# Predictions of a model fitted to DFT for materials that may not exist (not simulated directly)

amorphous Si34Ag29Se37 by ML-r²SCAN with HSE06's shift (remark: a learned potential made the glass; this method failed a lab check) → predicted Tauc band gap 1.05 eV